Rough figures, taken from calculations and perturbed at random

anatase TiO2, Mg_Ti-Nb_Ti pair by approximate HSE06 (remark: the host may rearrange around Mg_Ti–Nb_Ti(+2); the host may rearrange around Mg_Ti–Nb_Ti(+1)) => location of ε(+2/+1) above the valence band edge 1.09 eV
wurtzite GaN (P63mc), complex of the C_N substitutional defect and one Li atom in place of a host Ga atom at nearest-neighbour separation by approximate HSE06 (remark: C_N–Li_Ga(+5) can rearrange into a lower defect; C_N–Li_Ga(+5) may not be converged; C_N–Li_Ga(+3) can rearrange into a lower defect; C_N–Li_Ga can rearrange into a lower defect) => transition level for +5/+3 relative to the VBM -0.08 eV
β-Ga2O3, N occupying one O site immediately neighbouring Ti substituting for Ga by approximate HSE06 => thermodynamic charge transition level (+1/0) from the valence band 1.34 eV
germanium, Ga on Ge's site next to a vacancy of Ge by approximate HSE06 => transition level above valence band (-2/-3) 0.39 eV
HfZrO4 (Pc), complex of Al at a site normally held by Zr and Y on the Zr sublattice at nearest-neighbour separation, an ordered alloy by approximate HSE06 => 0/-2 thermodynamic level (from VBM) 1.34 eV
monoclinic ZrO2, C in place of one O atom paired with Ge on the Zr site by approximate HSE06 (remark: the host may rearrange around C_O–Ge_Zr(+6); C_O–Ge_Zr(+6) may not be converged) => transition level for +6/+4 relative to the VBM 1.85 eV
monoclinic HfO2, Nb on Hf's site next to interstitial O by approximate HSE06 (remark: Nb_Hf–O_i(+1) is lower with its parts further apart) => ε(+1/-1) above the valence band maximum 1.94 eV
fluorite CaF2, La substituting for Ca and the Na_Ca substitutional defect side by side by approximate HSE06 => ε(0/-1) above the valence band maximum 9.12 eV
Si2N2O (Cmc21), complex of F replacing an O atom and a H interstitial by approximate HSE06 (remark: the host may rearrange around F_O–H_i(0)) => +2/0 ionization level above the VBM 1.52 eV